formula, symmetry, functional, hole effective mass [m_e]
orthorhombic LiAg₃P₂S₇, C222₁, ML-DFT-r2SCAN, 1.64
monoclinic NpS₂Br₂, C2/m, ML-r²SCAN+rVV10, 8.8
GeSiSe4, P-42c, ML-r²SCAN+rVV10, 1.05
monoclinic Gd₂LiSbO₆, P2₁/c, ML-DFT-r2SCAN, 4.0
monoclinic RuMoMn₅Ca₄O₁₇, P2, ML-r²SCAN+U, 2.33
rhombohedral CuLaPI, R3̄m, ML-r²SCAN+rVV10, 2.10
orthorhombic PbRb₂F₄, Pbam, ML-DFT-r2SCAN, 3.9
cubic WK₂Br₆, Fm3̄m, ML-r²SCAN+U+rVV10, 2.53
monoclinic Sr₅Si₂N₆, C2/m, ML-DFT-r2SCAN, 1.72
monoclinic Cs₂MnC₂O₆, C2/m, ML-DFT-r2SCAN, 10.8
Mg2SnZrO6, R3, ML-DFT-r2SCAN, 4.3
orthorhombic RbKSb₄H₂O₁₂, Cmcm, ML-r²SCAN+rVV10, 5.9
CsMgRhF6, Pmma, ML-DFT-r2SCAN, 12.2
tetragonal Ga₃In₃Al₈Sb₁₃P, I4̄2d, ML-DFT-r2SCAN, 0.38
rhombohedral Cd₄LiP₃, R3̄m, ML-DFT-r2SCAN, 0.47
monoclinic SbAuO₃, Cc, ML-r²SCAN+rVV10, 1.77
tetragonal TaCs₂TeCl₅, I4mm, ML-r²SCAN+rVV10, 1.48
triclinic C₁₀H₁₆O₄Po₂, P1̄, ML-r²SCAN+rVV10, 2.53
cubic Zn₃Ba₂Se₅, Pm3̄, ML-r²SCAN+rVV10, 1.10
orthorhombic Ag₅YS₄, Immm, ML-DFT-r2SCAN, 0.55
Ba3SrN2F2, Cm, ML-DFT-r2SCAN, 6.7
monoclinic CsAsS₂, C2/m, ML-r²SCAN+rVV10, 2.36
trigonal CaCd₂Rb₃Br₉, P3̄m1, ML-r²SCAN+U+rVV10, 1.43
triclinic NbY₇Si₈O₂₈, P1, ML-DFT-r2SCAN, 24.0